Task: estimate the ML-r2SCAN result for SnPtAsO6 in P-31c (remark: without LO-TO splitting).
Answer: ω_max(Γ) 705 cm⁻¹

Q: What does ML-r²SCAN+U give for VCl2·2H2O in C2/m, #12 (remark: without LO-TO splitting)?
A: The ω_max(Γ) is 3595 cm⁻¹.

Task: estimate the ML-r²SCAN+U result for CaCo2O4 in Cm, #8 (remark: without LO-TO splitting).
Answer: ω_max(Γ) 662 cm⁻¹

Task: estimate the ML-r2SCAN result for Sr3In2N4 in Pnna, #52 (remark: without LO-TO splitting).
Answer: ω_max(Γ) 585 cm⁻¹

Task: estimate the ML-r2SCAN result for CrAmOS2 in C2/m (remark: without LO-TO splitting).
Answer: ω_max(Γ) 515 cm⁻¹

Task: estimate the ML-r2SCAN result for K3Ba2PaO6 in C2/m (remark: without LO-TO splitting).
Answer: ω_max(Γ) 544 cm⁻¹

Q: What does ML-r2SCAN give for NaS2 in I-42d, #122 (remark: without LO-TO splitting)?
A: The ω_max(Γ) is 468 cm⁻¹.

Task: estimate the ML-r²SCAN+U result for MgZn2TeO6 in P2_1/c, #14 (remark: without LO-TO splitting).
Answer: ω_max(Γ) 744 cm⁻¹

Q: What does ML-r²SCAN+U give for MnGeH4 in P21/c (remark: without LO-TO splitting)?
A: The ω_max(Γ) is 1990 cm⁻¹.

Task: estimate the ML-r²SCAN+U result for Rb2MgO4 in Pnma, #62 (remark: without LO-TO splitting).
Answer: ω_max(Γ) 969 cm⁻¹

Task: estimate the ML-r2SCAN result for Rb2FeSiS4 in Pc, #7 (remark: without LO-TO splitting).
Answer: ω_max(Γ) 530 cm⁻¹

Task: estimate the ML-r²SCAN+rVV10 result for BaGe2F6 in C2/m, #12 (remark: without LO-TO splitting).
Answer: ω_max(Γ) 547 cm⁻¹